According to ML-r2SCAN+rVV10 with HSE06 band edges, P4/mbm RbAlF4(001) on P41212 SiO2(001) has a valence offset (film less substrate) of 0.24 eV.
At the ML-r2SCAN+rVV10 with HSE06 band edges level, a NaErS$_2$ (10$\bar{1}$4) (R$\bar{3}$m)/CoAsS (010) (Pca2$_1$) junction (remark: 4f levels left out) shows a valence offset (film less substrate) of -0.45 eV.
According to ML-r2SCAN+rVV10 with HSE06 band edges, Fm-3m HoN(100) on Pna21 ZnCl2(010) (remark: 4f levels left out) has a valence offset (film less substrate) of 3.17 eV.
According to ML-r2SCAN+rVV10 with HSE06 band edges, a Rb$_2$PtC$_2$ (10$\bar{1}$0) (P$\bar{3}$m1)/SrTiO$_3$ (100) (Pm$\bar{3}$m) junction has a valence offset (film less substrate) of 2.97 eV.
At the ML-r2SCAN+rVV10 with HSE06 band edges level, a PrOBr (001) (P4/nmm)/Ba$_3$SiO$_5$ (001) (I4/mcm) junction (remark: 4f levels left out) shows a valence offset (film less substrate) of -2.92 eV.
According to ML-r2SCAN+rVV10 with HSE06 band edges, a NaLuS$_2$ (10$\bar{1}$4) (R$\bar{3}$m)/BaTiO$_3$ (100) (Amm2) junction has a valence offset (film less substrate) of 2.04 eV.
According to ML-r2SCAN+rVV10 with HSE06 band edges, Fm-3m CaO(100) on Pm-3m K3AuO(100), fit 2 has a valence offset (film less substrate) of -1.60 eV.
At the ML-r2SCAN+rVV10 with HSE06 band edges level, a BP (100) (F$\bar{4}$3m)/MgCO$_3$ (10$\bar{1}$4) (R$\bar{3}$c) junction shows a valence offset (film less substrate) of 3.98 eV.
According to ML-r2SCAN+rVV10 with HSE06 band edges, R-3c Ga2O3(01-12) on I41/a BaWO4(001) has a valence offset (film less substrate) of 0.83 eV.
At the ML-r2SCAN+rVV10 with HSE06 band edges level, a Nb$_2$O$_5$ (100) (C2/c)/SnF$_3$ (110) (Fm$\bar{3}$m) junction shows a valence offset (film less substrate) of -1.01 eV.
According to ML-r2SCAN+rVV10 with HSE06 band edges, P63mc AlN(10-10) on Cmc21 BaZnF4(110) has a valence offset (film less substrate) of 2.68 eV.
According to ML-r2SCAN+rVV10 with HSE06 band edges, Cmcm InBr(010) on P2/c NiWO4(010) has a valence offset (film less substrate) of 2.57 eV.
At the ML-r2SCAN+rVV10 with HSE06 band edges level, a SnTe (111) (Fm$\bar{3}$m)/HfS$_2$ (0001) (P$\bar{3}$m1) junction shows a valence offset (film less substrate) of 1.79 eV.
At the ML-r2SCAN+rVV10 with HSE06 band edges level, a KZnF$_3$ (100) (Pm$\bar{3}$m)/MgTiO$_3$ (0001) (R$\bar{3}$) junction, fit 2 shows a valence offset (film less substrate) of -0.59 eV.
According to ML-r2SCAN+rVV10 with HSE06 band edges, a HfO$_2$ (110) (Pca2$_1$)/GeO$_2$ (110) (P4$_2$/mnm) junction has a valence offset (film less substrate) of 0.00 eV.
At the ML-r2SCAN+rVV10 with HSE06 band edges level, a Na$_2$Se (110) (Fm$\bar{3}$m)/MoS$_2$ (0001) (P6$_3$/mmc) junction shows a valence offset (film less substrate) of 0.13 eV.
According to ML-r2SCAN+rVV10 with HSE06 band edges, a Nb$_2$O$_5$ (100) (C2/c)/Sr$_2$Ge (100) (Pnma) junction has a valence offset (film less substrate) of -3.84 eV.
According to ML-r2SCAN+rVV10 with HSE06 band edges, Fm-3m AgBr(100) on R-3m RbHoSe2(11-20), fit 2 (remark: 4f levels left out) has a valence offset (film less substrate) of -0.26 eV.
At the ML-r2SCAN+rVV10 with HSE06 band edges level, a LiI (100) (Fm$\bar{3}$m)/CaCN$_2$ (01$\bar{1}$2) (R$\bar{3}$m) junction shows a valence offset (film less substrate) of 0.18 eV.
At the ML-r2SCAN+rVV10 with HSE06 band edges level, a ZrSiO$_4$ (110) (I4$_1$/amd)/MoTe$_2$ (0001) (P6$_3$/mmc) junction shows a valence offset (film less substrate) of -4.27 eV.
At the ML-r2SCAN+rVV10 with HSE06 band edges level, a BaTiO$_3$ (110) (P4mm)/SrIn$_2$P$_2$ (0001) (P6$_3$/mmc) junction shows a valence offset (film less substrate) of -2.99 eV.
At the ML-r2SCAN+rVV10 with HSE06 band edges level, an AlSb (110) (F$\bar{4}$3m)/ZrO$_2$ (111) (P2$_1$/c) junction shows a valence offset (film less substrate) of 3.74 eV.
According to ML-r2SCAN+rVV10 with HSE06 band edges, a CoAl$_2$O$_4$ (100) (Fd$\bar{3}$m)/SrO (100) (Fm$\bar{3}$m) junction has a valence offset (film less substrate) of -0.40 eV.
According to ML-r2SCAN+rVV10 with HSE06 band edges, a Ga$_7$Te$_{10}$ (01$\bar{1}$2) (R32)/BeTe (110) (F$\bar{4}$3m) junction has a valence offset (film less substrate) of 0.15 eV.